Surrogate-model predictions

## low quartz (SiO2), Fe at a Si site next to substitutional Lu on the Si sublattice
ML-predicted HSE06 results
defect-pair binding energy for Fe_Si(0) + Lu_Si(-1) → Fe_Si–Lu_Si(-1): 0.55 eV

## monoclinic HfO2, Zr-on-Hf substitution immediately neighbouring one Na atom in an interstitial position
surrogate HSE06 results
binding energy of the complex formed via Zr_Hf(0) + Na_i(-1) → Zr_Hf–Na_i(-1): 0.39 eV